Estimates for ideal, clean interfaces

| crystal | theory | remark | ideal work of separation [J/m^2] |
|---|---|---|---|
| fluorite-type PtIn₂(110) deposited on orthorhombic CsS(011) | estimated r²SCAN+rVV10 | this method failed a lab check: work of separation | 0.41 |
| cubic SrPd₂(111) deposited on cubic CdTe(111)A | estimated r²SCAN+rVV10 | this method failed a lab check: work of separation | 1.42 |
| MnP-type NiGe(011)/Mg(0001) interface | estimated r²SCAN+rVV10 | this method has passed no lab check, and failed one on pairs that react | 1.92 |
| hexagonal La₁₀Si₈O₃(101̄0) deposited on orthorhombic YGe(111) | estimated r²SCAN+rVV10 | - | 1.74 |
| P42/mnm SnO2(101) on Fm-3m K2SiF6(111) | estimated r²SCAN+rVV10 | - | 0.4 |
| γ′-Cu₃Al(021) deposited on orthorhombic Ru₄Si₃(001) | estimated r²SCAN+rVV10 | - | 4.05 |
| thortveitite-type Y₂Si₂O₇(110)/Cu(111) interface | estimated r²SCAN+rVV10 | this method failed a lab check: a work of adhesion's change between two substrates | 0.96 |
| HfO₂(001) (baddeleyite type)/Ca(001) interface | estimated r²SCAN+rVV10 | this method failed a lab check: a work of adhesion's change between two substrates | 1.76 |